Surrogate-model predictions

Calculations on ZrMo₂(100) (Fd3̄m) covered by LaMg(100) (Pm3̄m) with estimated r2SCAN+rVV10 yield a work of separation of 2.87 J/m².
With estimated r2SCAN+rVV10, we obtain for P63/mmc PtSb(10-11) on Pnma Pt2Ge3(201) a work of separation of 2.01 J/m².
With estimated r2SCAN+rVV10, we obtain for W(110) (Im3̄m) covered by Cu₃Al(001) (Pmmn) a work of separation of 4 J/m².
With estimated r2SCAN+rVV10, we obtain for Im-3m Cr(110) on P4/mbm Mo3B2(100) a work of separation of 4.65 J/m².
Calculations on TlBiS₂(101̄1) (R3̄m) covered by Ru(0001) (P6₃/mmc) with estimated r2SCAN+rVV10 (remark: this method failed a lab check: work of separation) yield a work of separation of 2.04 J/m².
Calculations on GeSe(100) (Pnma) covered by V₂AlC(0001) (P6₃/mmc) with estimated r2SCAN+rVV10 (remark: this method failed a lab check: work of separation) yield a work of separation of 2.86 J/m².
With estimated r2SCAN+rVV10, we obtain for WTe₂(001) (Pmn2₁) covered by ErSb(100) (Fm3̄m) a work of separation of 0.4 J/m².
With estimated r2SCAN+rVV10, we obtain for Pnnm CrB4(101) on I4/mmm BaO2(001) (remark: this method failed a lab check: work of separation) a work of separation of 3.9 J/m².
With estimated r2SCAN+rVV10, we obtain for Fm-3m Al(111) on P-6m2 LiPd(10-11) a work of separation of 2.88 J/m².
With estimated r2SCAN+rVV10, we obtain for GeO₂(110) (P4₂/mnm) covered by WSi₂(101) (I4/mmm) (remark: this method failed a lab check: work of separation) a work of separation of 1.21 J/m².
Calculations on Fe(110) on K-ended KMgF3(001) (cubic perovskite structure) with estimated r2SCAN+rVV10 (remark: this method failed a lab check: a work of adhesion's change between two substrates) yield a work of separation of 0.27 J/m².
Calculations on InSiTe₃(0001) (P3̄1m) covered by ZrS₂(0001) (P3̄m1) with estimated r2SCAN+rVV10 yield a work of separation of 0.27 J/m².